Task: estimate the ML-HSE06 result for ditin(II) oxide sulfate (P-42_1c, #114).
Answer: predicted electronic band gap 4.79 eV

Q: What does ML-HSE06 give for Ag3VTe2Se2 (Cmm2, #35)?
A: The predicted electronic band gap is 1.15 eV.

Task: estimate the ML model of an optimally tuned hybrid with spin-orbit coupling result for CsRbPa2Te6 (Fm-3m, #225).
Answer: predicted electronic band gap 0.86 eV

Q: What does ML-HSE06 give for ScGeNbO6 (C2/c)?
A: The predicted electronic band gap is 4.47 eV.

Q: What does ML-HSE06 give for C14H8Cl2O2 (P2/c, #13)?
A: The predicted electronic band gap is 3.19 eV.

Task: estimate the ML-HSE06 result for MgSnCAsP (I4_1md, #109).
Answer: predicted electronic band gap 0.13 eV

Q: What does ML-HSE06 give for Ba3Lu(BO3)3 (R-3, #148)?
A: The predicted electronic band gap is 6.34 eV.

Task: estimate the ML-HSE06 result for Li8Nb8WTe9B54 (P31m, #157).
Answer: predicted electronic band gap 0.00 eV

Task: estimate the ML-HSE06 result for Cu8S (Cmmm, #65).
Answer: predicted electronic band gap 0.00 eV

Task: estimate the ML-HSE06 result for ZnRuF5 (Pmc2_1, #26).
Answer: predicted electronic band gap 2.62 eV

Task: estimate the ML-HSE06 result for Ba3Tb2Eu2GeB2O14 (P-1) (remark: 4f levels left out).
Answer: predicted electronic band gap 3.22 eV

Q: What does ML-HSE06 give for K2TlLaBr6 (R3, #146)?
A: The predicted electronic band gap is 4.85 eV.